Estimated by a model fitted to DFT

At the ML-r2SCAN meta-GGA level, vacancy-mediated tungsten diffusion on the nickel sublattice in fluorite-type NiSi2 shows a migration barrier of 3.37 eV. At the ML-predicted HSE06 hybrid DFT level, F on N's site next to interstitial O in wurtzite GaN (space group P63mc) shows a pairing energy for neutral defects (energy released on pairing) of 4.46 eV. According to ML-HSE06 hybrid DFT, a scandium–arsenic defect pair (Sc_Hf–As_O) in baddeleyite-type HfO2 has a pairing energy for neutral defects (energy released on pairing) of 2.5 eV. At the estimated HSE06 hybrid DFT level, a chromium–carbon defect pair (Cr_i–C_i) in monoclinic Ga2O3 (remark: shallow levels aren't counted) shows a (2+/+) level relative to the valence band maximum of 2.96 eV. According to ML-predicted HSE06 hybrid DFT, a silicon–selenium defect pair (Si_Al–Se_O) in theta-Al2O3 has a pairing energy for neutral defects (energy released on pairing) of 0.52 eV. According to ML-HSE06 hybrid DFT, a tungsten–nitrogen defect pair (W_C–N_C) in cubic C (space group Fd-3m) (remark: shallow levels aren't counted) has a (2+/+) level relative to the valence band maximum of 0.99 eV. According to ML-predicted HSE06 hybrid DFT, Ge on Ti's site next to Ni on Ti's site in tetragonal SrTiO3 (space group I4/mcm) (remark: shallow levels aren't counted) has a (-/2-) level relative to the valence band maximum of 1.11 eV. According to ML-HSE06 hybrid DFT, a tantalum–bromine defect pair (Ta_Zn–Br_O) in wurtzite ZnO (space group P6_3mc) has a pairing energy for Fermi level at the valence band maximum (energy released on pairing) of -1.51 eV.